Formula & Symmetry & Theory & ħω_p [eV] \\
\hline
Ca$_{2}$Ta$_{2}$Zn$_{5}$Fe$_{6}$Ir$_{2}$ & C2/m & ML-r2SCAN & 2.22 \\